ML estimates for materials that may not exist (not first-principles results):

Calculations on SrCd2P2 (space group P-3m1) (at 300 K) with ML-DFT-r2SCAN yield a percentage contribution of four-phonon processes to the scattering of heat-carrying phonons of 9.
With ML-r2SCAN+U, we obtain for MgTe5O8 (space group I-4m2) (at 300 K) a percentage contribution of four-phonon processes to the scattering of heat-carrying phonons of 12.
With ML-DFT-r2SCAN, we obtain for SrLaMgRuS6 (space group Pc) (at 300 K) a percentage contribution of four-phonon processes to the scattering of heat-carrying phonons of 7.
With ML-r2SCAN+U, we obtain for AcLa3Mg2Zn6O20 (space group P2/c) (at 300 K) a percentage contribution of four-phonon processes to the scattering of heat-carrying phonons of 12.
Calculations on Ba2ScBiO6 (space group C2/m) (at 300 K) with ML-DFT-r2SCAN yield a percentage contribution of four-phonon processes to the scattering of heat-carrying phonons of 21.
Calculations on Li7N2I (space group R3m) (at 300 K) with ML-DFT-r2SCAN yield a percentage contribution of four-phonon processes to the scattering of heat-carrying phonons of 13.
Calculations on Ba2CuCaO4 (space group P4/mmm) (at 300 K) with ML-DFT-r2SCAN yield a percentage contribution of four-phonon processes to the scattering of heat-carrying phonons of 9.
With ML-DFT-r2SCAN, we obtain for Rb2RhSe4 (space group Imma) (at 300 K) a percentage contribution of four-phonon processes to the scattering of heat-carrying phonons of 12.
Calculations on α-PtO2 (space group P63mc) (at 300 K) with ML-r2SCAN+rVV10 yield a percentage contribution of four-phonon processes to the scattering of heat-carrying phonons of 3.6.
Calculations on CuPb2GaTe4 (space group P-1) (at 300 K) with ML-r2SCAN+rVV10 yield a percentage contribution of four-phonon processes to the scattering of heat-carrying phonons of 18.
Calculations on GaP2O6F (space group C2/c) (at 300 K) with ML-DFT-r2SCAN yield a percentage contribution of four-phonon processes to the scattering of heat-carrying phonons of 21.
Calculations on CdGe3S4 (space group Pm) (at 300 K) with ML-DFT-r2SCAN yield a percentage contribution of four-phonon processes to the scattering of heat-carrying phonons of 12.
Calculations on Na2GeSeO6 (space group P-31c) (at 300 K) with ML-DFT-r2SCAN yield a percentage contribution of four-phonon processes to the scattering of heat-carrying phonons of 6.
With ML-r2SCAN+U, we obtain for Ba4FeSiO8 (space group Cmmm) (at 300 K) a percentage contribution of four-phonon processes to the scattering of heat-carrying phonons of 6.
With ML-DFT-r2SCAN, we obtain for LaNdRhIrO6 (space group Cm) (at 300 K) a percentage contribution of four-phonon processes to the scattering of heat-carrying phonons of 4.9.
With ML-r2SCAN+U, we obtain for ZnMnSi2O6 (space group C2/c) (at 300 K) a percentage contribution of four-phonon processes to the scattering of heat-carrying phonons of 9.